lanthanum rhodium gallium silicide (La$_{3}$RhGa$_{3}$Si$_{2}$) (P-62m, no. 189) | ML-r2SCAN meta-GGA | elastic constant (C13) 60 GPa
Zr$_{4}$CoGa$_{3}$ intermetallic (Pmm2, no. 25) | ML-r2SCAN meta-GGA | elastic constant (C13) 72 GPa
La$_{10}$H$_{5}$ClO$_{3}$ (P-1, no. 2) | ML-r2SCAN+rVV10 | elastic constant (C13) 32 GPa
Nb$_{7}$GaCuSb$_{4}$Pd$_{7}$ (Pmmn, no. 59) | ML-r2SCAN meta-GGA | elastic constant (C13) 120 GPa
Dy4Hg (I4/mmm) | ML-r2SCAN meta-GGA | elastic constant (C13) 38 GPa
strontium magnesium arsenide (SrMg$_{5}$As$_{4}$) (P-3m1, no. 164) | ML-r2SCAN meta-GGA | elastic constant (C13) 27 GPa
Pb$_{2}$Mg$_{3}$O$_{2}$(NO$_{3}$)$_{2}$(SeO$_{3}$)$_{2}$ (Cmc2$_{1}$, no. 36) | ML-r2SCAN+rVV10 | elastic constant (C13) 34 GPa
KY2HgSb5Au (Imm2) | ML-r2SCAN+rVV10 | elastic constant (C13) 34 GPa
ScNi2Au6 (C2/m) | ML-r2SCAN meta-GGA | elastic constant (C13) 124 GPa
Ca$_{5}$PdIn$_{4}$ intermetallic (P4/mmm, no. 123) | ML-r2SCAN meta-GGA | elastic constant (C13) 36 GPa
ZrTi5 (P-43m) | ML-r2SCAN meta-GGA | elastic constant (C13) 75 GPa
Zn$_{6}$Cu$_{3}$AgPd$_{3}$ intermetallic (P6mm, no. 183) | ML-r2SCAN meta-GGA | elastic constant (C13) 99 GPa